These calculated values have been blurred a little, so none is exact

formula; space group; system; functional; remark; result
GeO2; P42/mnm; migration of interstitial beryllium, rutile, charge +2; approximate r2SCAN; -; migration energy (along [0 0 1]) 0.63 eV
SiC; F-43m; Sb_Si with a neighbouring V_Si, q = 0, 3C, unpaired electrons: 1; approximate HSE06; -; long-range migration barrier (in all three dimensions) 4.55 eV
In2O3; Ia-3; Mo on interstitial sites with charge +3, bixbyite, unpaired electrons: 3; approximate r2SCAN; At the lowest form or the saddle a carrier is only weakly bound, and spreads over much of the supercell; long-range migration barrier (in all three dimensions) 1.79 eV
Au; -; Zn_Au–V_Au pair, fcc; approximate r2SCAN; -; migration enthalpy (in all three dimensions) 0.54 eV
orthorhombic disilicon dinitride oxide; -; interstitial vanadium diffusion, q=+2, unpaired electrons: 3; approximate r2SCAN meta-GGA; -; barrier to migration in the [0 0 1] direction 1.3 eV
BAs; F-43m; P migration by the vacancy mechanism, zinc-blende, on As's site, paired with a vacancy of As, charge +1; approximate r2SCAN; "r2SCAN's barrier changed by +0.53 eV from the smaller supercell to the larger, so it may not be converged in the cell's size; The final single points moved r2SCAN's barrier by -0.16 eV, so it depends on the k-points, or on which electronic state a run finds; In r2SCAN the search met a form with two or more host atoms on other elements' sites, 4.3 eV under the path's top; In r2SCAN a state with 2 unpaired electrons is lower at the lowest form or the saddle, and no path was calculated in it"; migration barrier (in all three dimensions) 5.71 eV
wurtzite GaN; -; W_int in the +2 charge state, unpaired electrons: 2; approximate r2SCAN; -; energy barrier for diffusion (excluding formation) (within the (0 0 1) plane) 1.02 eV
Ge; -; +1 state of the interstitial N atom, diamond-cubic; approximate r2SCAN; The final single points moved r2SCAN's barrier by -0.13 eV, so it depends on the k-points, or on which electronic state a run finds; long-range migration barrier (in all three dimensions) 0.69 eV
HfO2; Pca21; +3 state of interstitial Al, polar orthorhombic; approximate r2SCAN; 1 of the search's elastic bands or relaxations gave no result, which could hide a lower path; activation energy for migration (along [0 0 1]) 1.47 eV
BN; P63/mmc; C hopping via vacancies, hexagonal, on N's site, paired with a vacancy of N, charge 0; approximate r2SCAN; -; hopping barrier for long-range diffusion (in all three dimensions) 6.1 eV
WS2; -; Cl in interstitial configuration carrying total charge +1, bulk 2H; approximate r2SCAN; -; rate-limiting migration barrier (within the (0 0 1) plane) 0.26 eV
Sc2O3; Ia-3; vacancy-mediated Ge diffusion, bixbyite, on Sc's site, paired with a vacancy of Sc, charge -2; approximate r2SCAN; -; migration barrier (in all three dimensions) 1.7 eV
Pt; -; Al on the Pt site paired with a Pt vacancy, fcc; approximate r2SCAN; -; migration barrier (in all three dimensions) 0.91 eV
MoS2; P63/mmc; 0 state of Se(S) diffusing via V(S), bulk 2H; approximate HSE06; "At the highest saddle the closed shell isn't the lowest electronic state; If the spin changes on the way, to 2 unpaired electrons, the barrier in r2SCAN could be as low as 2.49 eV; If the spin changes on the way, to 2 unpaired electrons, the barrier in HSE06 could be as low as 2.41 eV"; activation energy for migration (within the (0 0 1) plane) 2.88 eV
In0.5Ga0.5As, with In and Ga in alternate (001) planes (the real alloy is mostly random); -; Ge on interstitial sites with charge +2; approximate HSE06; -; kinetic barrier to long-range diffusion (within the (0 0 1) plane) 0.93 eV
TiO2; I41/amd; vanadium migration by the interstitial mechanism, anatase, charge +5; approximate HSE06; -; ΔE_m for 3D migration 1.73 eV
Y3Al5O12; Ia-3d; interstitial Au atom, q = -1, garnet; approximate HSE06; "r2SCAN's barrier changed by +0.37 eV from the smaller supercell to the larger, so it may not be converged in the cell's size; In r2SCAN a form with the displaced host atom further from the guest, or the host further rearranged, lies up to 0.9 eV below the lowest compact form"; kinetic barrier to long-range diffusion (in all three dimensions) 1.13 eV
ZrSiO4; I41/amd; S migration by the interstitial mechanism, zircon-type, charge -2; approximate r2SCAN; In r2SCAN a form with the displaced host atom further from the guest, or the host further rearranged, lies up to 0.7 eV below the lowest compact form; kinetic barrier to long-range diffusion (along [0 0 1]) 0.33 eV
LiTaO3; -; Au atom at an interstitial site in charge state +1, rhombohedral; approximate r2SCAN; The r2SCAN search in 80 sites also met a path whose top is at only about 1.3 eV; rate-limiting migration barrier (within the (0 0 1) plane) 1.66 eV
Nb; -; In_Nb + V_Nb complex, bcc; approximate r2SCAN; -; activation energy for migration (in all three dimensions) 0.14 eV
wurtzite AlN; -; interstitial Hf with charge +2; approximate r2SCAN; -; long-range migration barrier (within the (0 0 1) plane) 2.5 eV
fcc Ag; -; interstitial O atoms; approximate r2SCAN; -; migration barrier (in all three dimensions) 0.6 eV
TaC; Fm-3m; W migration by the vacancy mechanism, rock-salt, on Ta's site, paired with a vacancy of Ta; approximate r2SCAN; -; migration enthalpy (in all three dimensions) 5.37 eV
HfSiO4; -; Cu_i in the +1 charge state, zircon-type; approximate r2SCAN; -; activation energy for migration (along [0 0 1]) 0.25 eV
ZnTe; F-43m; Hf(i) in charge state +2, zinc-blende; approximate HSE06; -; diffusion barrier (in all three dimensions) 0.33 eV
InP; -; S_P-V_P pair [0], zinc-blende; approximate HSE06; -; long-range migration barrier (in all three dimensions) 1.99 eV
SnO2; P42/mnm; interstitial Mg carrying total charge +2, rutile; approximate r2SCAN; -; long-range migration barrier (along [0 0 1]) 0.69 eV
YF3; Pnma; interstitial As diffusion, orthorhombic, charge -1; approximate r2SCAN; -; rate-limiting migration barrier (in all three dimensions) 0.94 eV
HfZrO4; Pc; As(i) in the +5 charge state, ordered ferroelectric; approximate HSE06; -; activation energy for migration (along [1 0 0]) 2.02 eV
ZrO2; P21/c; migration of interstitial F, monoclinic, charge -1; approximate HSE06; The lowest form's or the saddle's largest moves, in the smaller cell and then in HSE06, add up to over 0.8 Å, so HSE06's value is less sure; energy barrier for diffusion (excluding formation) (within the (1 0 0) plane) 1.47 eV
Y2O3; Ia-3; interstitially diffusing W [+6], bixbyite; approximate r2SCAN; In r2SCAN a form with the displaced host atom further from the guest, or the host further rearranged, lies up to 0.9 eV below the lowest compact form; energy barrier for diffusion (excluding formation) (in all three dimensions) 2.41 eV
α-Al2O3; -; 0 state of Pd atom at an interstitial site; approximate HSE06; -; diffusion barrier (within the (0 0 1) plane) 1.75 eV